Machine-learning estimates, not calculations

ML-r²SCAN+rVV10 gives VIr₃ (111) grown on WB₂ (0001) a W_sep of 6 J/m².
ML-r²SCAN+rVV10 predicts that the fluorite-structured PbF₂ (111)–Ta (110) interface (remark: this method failed a lab check: a work of adhesion's change between two substrates) has a W_sep of 1.8 J/m².
ML-r²SCAN+rVV10 gives Pmmn CuTe(001) on Pm-3m YZn(111) a W_sep of 1.6 J/m².
ML-r²SCAN+rVV10 predicts that the orthorhombic perovskite-structured CaZrO₃ (001)–AgMg (110) interface (remark: this method failed a lab check: a work of adhesion's change between two substrates) has a W_sep of 1.3 J/m².
ML-r²SCAN+rVV10 gives CaS (100) grown on Ba₂PCl (101̄4) a W_sep of 0.5 J/m².
ML-r²SCAN+rVV10 gives LiTl (100) grown on V₃Ge (111) a W_sep of 2.3 J/m².
ML-r²SCAN+rVV10 gives Sc₅Si₃ (0001) grown on hexagonal La (0001) a W_sep of 2.5 J/m².
ML-r²SCAN+rVV10 predicts that AlSb (100) grown on CoCr₂O₄ (100) has a W_sep of 2.6 J/m².
ML-r²SCAN+rVV10 predicts that AgAuF₄ (100) grown on Sr₂TiO₄ (001) has a W_sep of 0.9 J/m².
ML-r²SCAN+rVV10 gives LaCu₂ (101̄1) grown on Nb₆C₅ (110) a W_sep of 2.9 J/m².
ML-r²SCAN+rVV10 predicts that monoclinic HfZrO₄ (102) [ferroelectric hafnia (210)] grown on K₃P (101̄0) has a W_sep of 1 J/m².
ML-r²SCAN+rVV10 predicts that FePt (001) grown on ZnO (101̄0) (remark: this method failed a lab check: work of separation) has a W_sep of 2 J/m².
ML-r²SCAN+rVV10 predicts that Sn (101) grown on AlP (111)A (remark: this method failed a lab check: work of separation) has a W_sep of 1.2 J/m².
ML-r²SCAN+rVV10 predicts that PtSb (101̄0) grown on TiSb₂ (101) has a W_sep of 1.2 J/m².
ML-r²SCAN+rVV10 predicts that tetragonal YSi₂ (001) grown on Pd (111) has a W_sep of 4.1 J/m².
ML-r²SCAN+rVV10 gives TmIn₃ (110) grown on PtSn₂ (110) a W_sep of 1.9 J/m².